Output of a DFT surrogate for materials that may not exist (not calculations)

crystal	symmetry	system	theory	remark	result
HfTaWC3	P63mc	-	ML-r2SCAN	-	estimated E_gap 0.00 eV
monolayer WSSe (S side down) on an In (101) electrode	-	-	ML-r2SCAN+rVV10	-	unrelaxed work of separation W_sep 0.42 J m⁻²
trigonal Ba5Ra5Ta2Nb2O20	P3	Nb–Ra antisite pair, charge: 0	ML-r2SCAN	-	defect formation energy E_form of a closely spaced antisite pair 3.66 eV
Nb3Sn on Si(110)	-	-	ML-r2SCAN with HSE06 band edges	this method failed a lab check	E_c − E_F at the interface 0.35 eV
Ni2(PO4)F	C2/c	(110) surface	ML-r2SCAN+U	-	valence band maximum below the vacuum level 7.36 eV
triclinic Ag2HgSnTeS3	P1	-	ML-r2SCANh	without LO-TO splitting	ω_max(Γ) 336 cm⁻¹
glassy tin aluminum hafnium zinc oxide (Al/(Sn+Al+Hf+Zn) = 0.19, Hf/(Sn+Al+Hf+Zn) = 0.09, Zn/(Sn+Al+Hf+Zn) = 0.08)	-	-	ML-r2SCAN	a learned potential made the glass	low-frequency dielectric constant 14.1
glassy calcium tantalum hafnium sodium oxide (Ta/(Ca+Ta+Hf+Na) = 0.31, Hf/(Ca+Ta+Hf+Na) = 0.2, Na/(Ca+Ta+Hf+Na) = 0.17)	-	-	ML-r2SCAN+rVV10	a learned potential made the glass	gravimetric density 6.25 g/cm3
triclinic ordered TlSn0.5Ge0.5F3	P-1	-	ML-r2SCAN	-	estimated E_gap 3.02 eV
trigonal Rb2ReF6	P-3m1	(01-12) face	ML-r2SCAN+D4	-	valence band maximum below the vacuum level 5.05 eV
LaNi2 (111) (Fd-3m)/SrMg2Bi2 (10-11) (P-3m1)	-	-	ML-r2SCAN+rVV10	this method failed a lab check	work of interfacial separation 1.36 J m⁻²
cubic CaGd2O4	Fd-3m	-	ML-PBEsol	-	incompressibility 116 GPa
orthorhombic FeTe2F2	Cmmm	-	ML-HSE06	-	estimated E_gap 0.00 eV
LaNbO4	Pbcn	-	ML-r2SCAN+rVV10	-	incompressibility 124 GPa
monoclinic Ca10Sn9H4O26	Pm	-	ML-r2SCANh	-	estimated E_gap 3.35 eV
ZnSe1−xTex (x = 0.125)/Hg0.125Zn0.125Mg0.75S heterostructure, coherently strained to (110)-oriented GaAs	-	-	ML-HSE06 + SOC	this method failed a lab check	conduction band offset E_c(Hg0.125Zn0.125Mg0.75S) − E_c(ZnSe0.875Te0.125) -0.10 eV